These calculated values have been blurred a little, so none is exact

monoclinic HfO2, complex of Ca replacing Hf and the H interstitial by approximate HSE06 => complex binding energy (> 0 is attractive) for Ca_Hf′′ + H_i^{•} -> (Ca_Hf-H_i)′ 1.04 eV
theta-Al2O3, complex of Si replacing Al and Si replacing Al by approximate HSE06 => complex binding energy (> 0 is attractive) for Si_Al′ + Si_Al′ -> (Si_Al-Si_Al)′′ 1.48 eV
wurtzite GaN (P63mc), Fe on Ga's site next to Ge on Ga's site by approximate HSE06 => complex binding energy (> 0 is attractive) for Fermi energy at the valence band edge -0.2 eV
4H-SiC, complex of As replacing Si and Cl replacing C by approximate HSE06 => complex binding energy (> 0 is attractive) for As_Si^{•} + Cl_C′ -> (As_Si-Cl_C)^{×} 1.3 eV
Hf1 O4 Zr1 (Pc), complex of Ga replacing Hf and W replacing Hf, ordered alloy structure by approximate HSE06 (remark: a level of Ga_Hf–W_Hf may be missing) => complex binding energy (> 0 is attractive) for Ga_Hf′ + W_Hf^{••} -> (Ga_Hf-W_Hf)^{•} 0.88 eV
diamond cubic Si, complex of a substitutional C atom and a substitutional N atom by approximate HSE06 => complex binding energy (> 0 is attractive) for C_Si^{×} + N_Si′ -> (C_Si-N_Si)′ 0.77 eV
diamond (C), P-vacancy complex by approximate HSE06 => complex binding energy (> 0 is attractive) for neutral defects 7.96 eV